All results below come from a machine-learned surrogate that estimates what the named method would give; none is a calculation or measurement. Some random noise has been added.

Property: binding energy Eb (energy cost of separating the pair) for neutral pair from neutral constituents; system: the (Br_Si + Pt_Ge) complex in zinc-blende SiGe (ordered alloy); ML-predicted HSE06 value: 1.9 eV.
Q: What is the ML-predicted r2SCAN interfacial segregation energy (energy at the preferred interface site, taking the semiconductor interior as zero) for one selenium atom in place of a host Ge atom at the interface that Ge (100) forms with RhGe (remark: an idealized interface)? A: about -2.92 eV.
Within the ML-predicted HSE06 approximation, the E_bind for neutral pair from neutral constituents (positive = bound) for a copper dopant on a gallium site neighboring interstitial chlorine in GaAs takes the value 0.98 eV.
The binding energy Eb (positive if bound) for neutral defects that ML-predicted HSE06 assigns to Ru on In's site next to interstitial C in CuAu-I ordered InGaAs2 (P-4m2, an ordered alloy) is 1.88 eV.
Within the ML-predicted HSE06 approximation, the association energy for neutral pair from neutral constituents (positive = bound) for a Na interstitial complexed with a Nb dopant on a Cu site (Na_{i}–Nb_{Cu}) in cuprite Cu2O takes the value 2.4 eV.
The pairing energy (neutral defects, positive if bound) for substitutional antimony on the aluminum site adjacent to a missing lanthanum atom (Sb_Al–v_La) in rhombohedral perovskite LaAlO3, according to ML-predicted HSE06, is about 5.40 eV.
With the ML-predicted r2SCAN functional, the relaxed film-substrate work of separation for the NiAl (110)-on-WSi-terminated W₅Si₃ (110) interface carrying 7.5e14 atoms/cm² of chlorine (remark: not checked against measurements) works out to 0.05 J/m2.
Entry for the Li_i defect located at the Si (111)/WNi₄ (relaxed from COD 1523560) boundary (remark: an idealized interface): ML-predicted r2SCAN interface segregation energy (referenced to the dopant inside the semiconductor, negative if the best interface site attracts it) = -0.8 eV.
If ML-predicted HSE06 is used for a dopant-vacancy complex of composition C4V in α-germanium with interstitial niobium attached, the resulting interstitial binding energy (relative to the existing neutral cluster and a distant neutral interstitial, positive if bound) is 5.2 eV.
